ML-r2SCAN gives amorphous tin boron oxynitride (B/(Sn+B) = 0.35, N/(N+O) = 0.16) (remark: a learned potential made the glass) a static dielectric constant of 15.5. ML-r2SCAN+rVV10 gives amorphous Ge76W11Si8Zn5 oxide (remark: a learned potential made the glass) a formation energy of -1.86 eV/atom. ML-r2SCAN+rVV10, averaged at 300 K gives Rb2SiF6 in Fm-3m, no. 225 a mean hole mass of 16.5 mₑ. ML-r2SCAN predicts that YPtAl6 in P4/mmm, no. 123 has a formation energy of -0.59 eV/atom.